These calculated values have been blurred a little, so none is exact.

This section concerns substitutional P on Si site 1 of plane 5, with 4 Si nearest neighbors, in sample 17 of an amorphous Ti0.50Si0.50 contact to Si, whose electron SBH shift in approximate r²SCAN (VASP, unrelaxed, k points: 2) is about -0.91 eV.
The approximate hybrid DFT (HSE06) value of the transition level ε(0/1-) measured down from the CBM for P on Ge's site next to a vacancy of O in α-quartz GeO2 (P3121) (remark: P_Ge–v_O(0) is lower with its parts further apart) is about 0.3 eV.
The Wad (unrelaxed) that approximate r²SCAN+rVV10 assigns to the HfS2 monolayer/NbC (100) interface is 0.8 J/m^2.
Property: binding energy of the complex (positive if bound) for (C_O-H_i)^5+ from C_O^4+ + H_i^1+; system: C on O's site next to interstitial H in beta-Ga2O3 (C2/m) (remark: C_O–H_i(+5) may not be converged; the host may rearrange around C_O–H_i(+5)); approximate hybrid DFT (HSE06) value: -1.3 eV.
